Machine-learning estimates, not calculations

cubic HfW2 (110) covered by hexagonal Nb4AlC3 (0001) by surrogate r2SCAN+rVV10 → work of separation 4.67 J/m²
cubic PrN (100) covered by hexagonal Sm (0001) by surrogate r2SCAN+rVV10 (remark: this method failed a lab check: work of separation) → work of separation 1.8 J/m²
Sr-terminated SrZrO3 (101) covered by Ru (0001) by surrogate r2SCAN+rVV10 (remark: this method failed a lab check: a work of adhesion's change between two substrates) → work of separation 1.03 J/m²
half-Heusler LiAlGe (110) covered by monoclinic Cu2GeS3 (010) by surrogate r2SCAN+rVV10 → work of separation 1.09 J/m²
body-centered tetragonal Pa (101) covered by face-centered cubic Al (100) by surrogate r2SCAN+rVV10 → work of separation 2.8 J/m²
trigonal AgScSe2 (10-10) covered by 3C-Ag (110) by surrogate r2SCAN+rVV10 (remark: this method failed a lab check: work of separation) → work of separation 1.01 J/m²
P42/mnm CrO2(100) on Pm-3m ZrIr3(111) by surrogate r2SCAN+rVV10 → work of separation 2.22 J/m²
tetragonal Ba2PbO4 (110) covered by cubic TmAu (100) by surrogate r2SCAN+rVV10 (remark: this method failed a lab check: work of separation) → work of separation 3.25 J/m²
Ru(0001) on CaWO4(001) (scheelite structure) by surrogate r2SCAN+rVV10 (remark: this method failed a lab check: a work of adhesion's change between two substrates) → work of separation 0.94 J/m²
Pnma Nb2C(201) on P63/mmc Er(0001) by surrogate r2SCAN+rVV10 → work of separation 3.65 J/m²
PtCoO2 (01−12) covered by Mo (110) by surrogate r2SCAN+rVV10 (remark: this method has passed no lab check, and failed one on pairs that react) → work of separation 3.93 J/m²
trigonal Cs2PtC2 (10-10) covered by cubic InP (110) by surrogate r2SCAN+rVV10 → work of separation 0.34 J/m²
L12 ScRh3 (111) covered by α-Ti3AlC2 (0001) by surrogate r2SCAN+rVV10 → work of separation 4.67 J/m²
tetragonal KAgO (110) covered by hexagonal AlN (11-20) by surrogate r2SCAN+rVV10 → work of separation 1.19 J/m²
hexagonal YSi2 (11-20) covered by W5Si3-type V5Si3 (100) by surrogate r2SCAN+rVV10 → work of separation 3.31 J/m²
orthorhombic Sr2Nb2O7 (010) covered by trirutile-type Bi2MgO6 (110) by surrogate r2SCAN+rVV10 → work of separation 0.77 J/m²
hexagonal YSF (0001) covered by hexagonal Ru (0001) by surrogate r2SCAN+rVV10 (remark: this method failed a lab check: work of separation) → work of separation 0.72 J/m²
body-centered cubic V (100) covered by orthorhombic IrSi (101) by surrogate r2SCAN+rVV10 → work of separation 4.35 J/m²
Pnma Cr3C(011) on Ia-3 Gd2O3(110) by surrogate r2SCAN+rVV10 (remark: this method failed a lab check: work of separation) → work of separation 2.92 J/m²
bct In (001) covered by full-Heusler Co2MnGe (111) by surrogate r2SCAN+rVV10 → work of separation 2.95 J/m²
L12 NbRh3 (110) covered by cubic Co2MnGa (110) by surrogate r2SCAN+rVV10 → work of separation 4.49 J/m²
HfO2 (010) [Pbca] covered by Co2Si-type Ni2Ge (100) by surrogate r2SCAN+rVV10 (remark: this method failed a lab check: work of separation) → work of separation 1.35 J/m²
cubic YIr2 (111) covered by D03 LaMg3 (111) by surrogate r2SCAN+rVV10 → work of separation 3.78 J/m²
face-centered cubic Al (100) covered by hexagonal YB2 (11-20) by surrogate r2SCAN+rVV10 → work of separation 2.37 J/m²